Machine-learning estimates, not calculations

When a tin-on-hafnium substitution complexed with an yttrium-on-hafnium substitution (Sn_{Hf}–Y_{Hf}) in o-HfO2 (Pca21, orthorhombic) is calculated with estimated HSE06, the binding energy ((Sn_{Hf}-Y_{Hf})^+ from Sn_{Hf}^0 + Y_{Hf}^+, energy released on pairing) is 0.2 eV. We ran surrogate HSE06 on La on Ga's site next to Zn on Ga's site in beta-Ga2O3 (C2/m) and found that its binding energy (Fermi level at the host's own trapped hole's level, energy released on pairing) is 0.05 eV. When the cobalt interstitial complexed with the chromium interstitial (Co_{i}–Cr_{i}) in diamond cubic Si is calculated with ML-HSE06, the binding energy (neutral defects, energy released on pairing) is 0.58 eV. We ran surrogate HSE06 on H on Si's site next to Ti on Si's site in 3C-SiC (F-43m) and found that its binding energy ((H_{Si}-Ti_{Si})^- from H_{Si}^- + Ti_{Si}^0, energy released on pairing) is 0.37 eV. We ran estimated HSE06 on antisite sulfur on the molybdenum sublattice complexed with a tungsten-on-molybdenum substitution (S_{Mo}–W_{Mo}) in molybdenite (MoS2) (P63/mmc, hexagonal) and found that its binding energy (Fermi energy at the conduction band edge, energy released on pairing) is -0.06 eV. When Nb on Si's site next to O on Si's site in HfSiO4 (I41/amd) is calculated with surrogate HSE06, the binding energy (Fermi energy at the valence band edge, energy released on pairing) is -0.22 eV. When a magnesium-on-indium substitution complexed with a rhenium-on-indium substitution (Mg_{In}–Re_{In}) in bixbyite In2O3 is calculated with ML-predicted HSE06, the binding energy ((Mg_{In}-Re_{In})^+ from Mg_{In}^- + Re_{In}^2+, energy released on pairing) is 0.86 eV. When a beryllium-on-zirconium substitution complexed with the hydrogen interstitial (Be_{Zr}–H_{i}) in monoclinic ZrO2 is calculated with ML-predicted HSE06, the binding energy ((Be_{Zr}-H_{i})^- from Be_{Zr}^2- + H_{i}^+, energy released on pairing) is 1.4 eV. When a tantalum-on-zinc substitution complexed with a zirconium-on-zinc substitution (Ta_{Zn}–Zr_{Zn}) in InGaZnO4 (P2/m, monoclinic) (an ordered alloy) is calculated with ML-predicted HSE06, the binding energy ((Ta_{Zn}-Zr_{Zn})^5+ from Ta_{Zn}^3+ + Zr_{Zn}^2+, energy released on pairing) is -1.43 eV. We ran surrogate HSE06 on Cu on Ga's site next to a vacancy of Ga in wurtzite GaN (P63mc) and found that its binding energy ((Cu_{Ga}-V_{Ga})^0 from Cu_{Ga}^- + V_{Ga}^+, energy released on pairing) is 1.41 eV. When Ga on Sn's site next to W on Sn's site in alpha-SnO (P4/nmm) is calculated with estimated HSE06, the binding energy (neutral defects, energy released on pairing) is 0.74 eV. When interstitial Ni next to interstitial Ni in wurtzite AlN (P63mc) is calculated with ML-estimated HSE06, the binding energy ((Ni_{i}-Ni_{i})^3+ from Ni_{i}^+ + Ni_{i}^2+, energy released on pairing) is -0.99 eV. We ran surrogate HSE06 on a strontium-on-zinc substitution complexed with a zinc vacancy (Sr_{Zn}–V_{Zn}) in zinc-blende ZnS (F-43m, cubic) and found that its binding energy ((Sr_{Zn}-V_{Zn})^2- from Sr_{Zn}^0 + V_{Zn}^2-, energy released on pairing) is 0.44 eV. We ran surrogate HSE06 on the chlorine interstitial complexed with the hydrogen interstitial (Cl_{i}–H_{i}) in zinc-blende GaAs (F-43m, cubic) and found that its binding energy (Fermi energy at the valence band edge, energy released on pairing) is 0.07 eV. When a zirconium-on-aluminum substitution complexed with the copper interstitial (Zr_{Al}–Cu_{i}) in corundum (Al2O3) is calculated with surrogate HSE06, the binding energy ((Zr_{Al}-Cu_{i})^0 from Zr_{Al}^- + Cu_{i}^+, energy released on pairing) is 1.8 eV. We ran surrogate HSE06 on a substitutional gallium dopant complexed with the oxygen interstitial (Ga_{Ge}–O_{i}) in diamond-cubic Ge and found that its binding energy ((Ga_{Ge}-O_{i})^- from Ga_{Ge}^- + O_{i}^0, energy released on pairing) is 0.12 eV.